Machine-learning estimates, not calculations

## P63/mmc Mg(0001) on Pnnm CrB4(001)
estimated r²SCAN+rVV10 results
work of separation W_sep: 2.4 J m⁻²

## Pca21 ZrO2(100) on Pmc21 AlGaN2(010) [wurtzite (10-10)]
estimated r²SCAN+rVV10 results
work of separation W_sep: 1.7 J m⁻²

## F-43m TiCoSb(100) on P-4m2 AlInP2(100) [zincblende (110)]
estimated r²SCAN+rVV10 results
work of separation W_sep: 1.6 J m⁻²

## R-3m Bi3Se4(0001) on Pm-3n Nb3Pt(111)
estimated r²SCAN+rVV10 results
work of separation W_sep: 3.5 J m⁻²